Estimated by a model fitted to DFT

Task: estimate the ML-estimated HSE06 result for a complex of C on the Zr site and Ge at a Zr site in monoclinic ZrO2 (remark: shallow levels aren't counted).
Answer: (0/-2) level measured from the valence band maximum 3.61 eV